These calculated values have been blurred a little, so none is exact

formula; symmetry; case; functional; remark; result
α-quartz SiO2; P3221; C on Si's site next to Mg on Si's site; approximate HSE; "C_Si–Mg_Si(+2) can rearrange into a lower defect; the host may rearrange around C_Si–Mg_Si(+2); C_Si–Mg_Si can rearrange into a lower defect; the host may rearrange around Mg_Si(+1); a lower state of Mg_Si(+1) may be missing"; binding energy of the complex for C_Si• + Mg_Si• -> (C_Si–Mg_Si)•• (positive if bound) 1.55 eV
4H-SiC; -; hydrogen–arsenic complex (H_i–As_Si); approximate HSE; -; (2+/0) charge transition level above the VBM 1.71 eV
argutite (GeO2); -; silicon–gallium complex (SiGe–GaGe); approximate HSE; -; binding energy of the complex for neutral pair from neutral constituents (positive if bound) 0.33 eV
monoclinic HfO2; P21/c; C on O's site next to C on O's site; approximate HSE; a level of C_O–C_O may be missing; (-/2-) charge transition level above the VBM 4.69 eV
bixbyite Y2O3; -; vacancy–hafnium complex (VY–HfY); approximate HSE; the host may rearrange around Hf_Y–v_Y(+1); (+/2-) charge transition level below the CBM 4.14 eV
HfSiO4; I41/amd; vacancy–nitrogen complex (VO–NO); approximate HSE; -; (+/-) charge transition level above the VBM 3.7 eV
garnet Y3Al5O12; -; nickel diffusing interstitially, charge state 0; approximate HSE; -; E_m (3D) 0.27 eV
cubic CaF2; -; lanthanum–lanthanum complex (LaCa–LaCa); approximate HSE; -; binding energy of the complex for La_Ca• + La_Ca• -> (La_Ca–La_Ca)•• (positive if bound) -0.92 eV
GaN; -; fluorine–magnesium complex (F_i–Mg_Ga); approximate HSE; "Mg_Ga–F_i can rearrange into a lower defect; F_i can rearrange into a lower defect"; binding energy of the complex for Fermi level at the conduction band minimum (positive if bound) 0.14 eV
corundum (Al2O3); -; vacancy–nitrogen complex (VAl–NO); approximate HSE; N_O–v_Al can rearrange into a lower defect; (-/3-) charge transition level above the VBM 3.11 eV
Ga2O3; C2/m; Mo migration by the interstitial mechanism, β-phase, charge +4, unpaired electrons: 2; approximate r²SCAN; "r2SCAN's barrier changed by +0.31 eV from the smaller supercell to the larger, so it may not be converged in the cell's size; In r2SCAN a form with the displaced host atom further from the guest, or the host further rearranged, lies up to 0.3 eV below the lowest compact form"; energy barrier for migration along [0 0 1] 1.01 eV
ZnSe; -; boron diffusing interstitially, charge state +3; approximate r²SCAN; -; E_m (3D) 1.43 eV